Estimates for ideal, clean interfaces

ML-r²SCAN+rVV10 predicts that R-3m RbSmO2(10-14) on Pnma MoO3(100) has an interfacial work of separation of 1.11 J m⁻².

ML-r²SCAN+rVV10 predicts that Pt(111) on a Cs2P3(001) substrate (remark: this method failed a lab check: work of separation) has an interfacial work of separation of 0.65 J m⁻².

ML-r²SCAN+rVV10 predicts that P63/mmc Ti(10-10) on P-62m Pd2Si(11-21) has an interfacial work of separation of 4.22 J m⁻².

ML-r²SCAN+rVV10 gives Cr5B3(112) on a Li(110) substrate an interfacial work of separation of 2.69 J m⁻².